Surrogate-model predictions

Calculations on a substitutional Sn impurity at the Si site adjacent to a Fe interstitial in low quartz (silicon dioxide) with ML-estimated hybrid DFT (HSE06) (remark: shallow levels aren't counted) yield a trap level Et − Ev (0/-) of 6.52 eV.
Calculations on a substitutional Na impurity at the Si site adjacent to a substitutional Zr impurity at the Si site in β-silicon nitride with surrogate hybrid DFT (HSE06) (remark: shallow levels aren't counted) yield a trap level Et − Ev (2-/3-) of 2.57 eV.
With ML-hybrid DFT (HSE06), we obtain for a substitutional C impurity at the N site adjacent to a substitutional Mn impurity at the Al site in wurtzite aluminum nitride (remark: shallow levels aren't counted) a trap level Et − Ev (-/2-) of 3.82 eV.
Calculations on K on Zn's site next to Mg on Zn's site in wurtzite ZnO in P63mc with ML-estimated hybrid DFT (HSE06) (remark: shallow levels aren't counted) yield a trap level Et − Ev (+/-) of 0.26 eV.
Calculations on a substitutional La impurity at the In site adjacent to a substitutional Zn impurity at the In site in bixbyite indium sesquioxide in Ia-3 with ML-estimated hybrid DFT (HSE06) (remark: shallow levels aren't counted) yield a trap level Et − Ev (0/-) of 1.05 eV.
With ML-predicted hybrid DFT (HSE06), we obtain for Al on Ca's site next to Na on Ca's site in CaF2 in Fm-3m (remark: shallow levels aren't counted) a trap level Et − Ev (+/0) of 0.99 eV.
Calculations on a substitutional Bi impurity at the Si site adjacent to a N interstitial in 4H-silicon carbide with surrogate hybrid DFT (HSE06) (remark: shallow levels aren't counted) yield a trap level Et − Ev (0/2-) of 2.86 eV.
With surrogate hybrid DFT (HSE06), we obtain for a substitutional In impurity at the Hf site adjacent to a substitutional Te impurity at the O site in m-hafnium dioxide (remark: shallow levels aren't counted) a trap level Et − Ev (7+/5+) of 0.46 eV.